Approximate values: calculated results with some random noise added.

With the approximate HSE06 hybrid DFT functional, the conduction-band offset (Ge minus Si<sub>0.25</sub>Ge<sub>0.75</sub>) for the interface of Ge on Si0.25Ge0.75(001) (remark: the alloy is an ordered stand-in) works out to 0.09 eV.
As for the interface of InAs on GaSb(001), the conduction-band offset (InAs minus GaSb) with approximate HSE06 hybrid DFT comes out at about -0.89 eV.
The approximate HSE06 hybrid DFT data give the conduction-band offset (Si<sub>0.5</sub>Ge<sub>0.5</sub> minus Ge) for the interface of Si<sub>0.5</sub>Ge<sub>0.5</sub> grown on (001) germanium (remark: the alloy is an ordered stand-in) as -0.09 eV.
The conduction-band offset (Ge minus Si) for the Ge/Si(110) interface, according to approximate r2SCAN meta-GGA, is 0.1 eV.
Q: What is the approximate r2SCAN meta-GGA conduction-band offset (GaP minus Si) for the interface of GaP on Si(001)? A: 0.4 eV.
With approximate HSE06 hybrid DFT, the conduction-band offset (Ge minus Si) for the Ge/Si(001) interface is 0.18 eV.
